Neural-network predictions:

With ML-r2SCAN+rVV10, we obtain for the (111) surface of Na2CaZrSe4 (space group P2/m) an ionization potential of 5.10 eV.
Calculations on Mg$_4$RhIrIn$_2$ (space group P$\bar{6}$m2, hexagonal) with ML-DFT (r2SCAN) yield a plasma frequency of 5.20 eV.
With ML-r2SCAN+rVV10, we obtain for AgAl$_5$S$_8$ (space group P$\bar{4}$2m, tetragonal) a bulk modulus of 48.1 GPa.
Calculations on an YScO$_3$(001) [Pnma]/CdS(110) [F$\bar{4}$3m] heterostructure with ML-r2SCAN+rVV10 with HSE06 band edges yield a valence offset (film less substrate) of -0.72 eV.
With ML-r2SCAN+rVV10 with HSE06 band edges, we obtain for the NbN(100)–ML WSi$_2$N$_4$ interface (remark: this method failed a lab check) an electron barrier of 0.07 eV.
With ML-r2SCAN+rVV10, we obtain for KZr$_3$N$_4$ (space group R$\bar{3}$m, rhombohedral) an energy of formation of -1.70 eV per atom.
With ML-DFT (r2SCAN), we obtain for a stack with a mixed oxide of aluminum (50%) and sodium (50%) between amorphous SiO$_2$ and amorphous HfO$_2$ (remark: a learned potential made the glass; this method failed a lab check; the HfO2 is largely crystalline) a threshold shift of -0.846 V.
With ML-hybrid DFT (HSE06), we obtain for Mn$_4$Sc$_3$Ge$_8$O$_{24}$ (space group P2, monoclinic) an estimated band gap of 3.06 eV.
Calculations on the (101) surface of Zr4GeN (space group I41md) with ML-DFT (r2SCAN) yield a work function of 3.53 eV.
With ML-r2SCANh, we obtain for Sr$_2$SnTiN$_4$ (space group Pmn2$_1$, orthorhombic) (remark: without LO-TO splitting) a top optical phonon of 789 cm⁻¹.
With ML-r2SCAN+rVV10, we obtain for the graphite–ML SnSe$_2$ interface a unrelaxed work of separation of 0.29 J/m².
With ML-r2SCAN+rVV10, we obtain for Cs$_2$PbC$_{14}$Bi$_6$(10$\bar{1}$0) (space group P6/m, hexagonal) a surface energy of 0.41 J/m².
Calculations on Si with an a-Ti$_{0.6}$Si$_{0.4}$O$_2$ overlayer with ML-r2SCAN with hybrid band edges (remark: a learned potential made the glass; this method failed a lab check) yield an electron barrier of 0.71 eV.
With ML-DFT (r2SCAN), we obtain for Zr$_2$NbRu$_5$Si$_2$(001) (space group Pm, monoclinic) a surface energy of 2.47 J/m².
With ML-DFT (r2SCAN), we obtain for a neutral vacant O site in Fe$_7$O$_8$ (space group R3m, rhombohedral) (O-rich) a defect formation energy of 3.61 eV.
Calculations on the (010) surface of LaTaO4 (space group C2/c) with ML-DFT (r2SCAN) yield an ionization potential of 7.17 eV.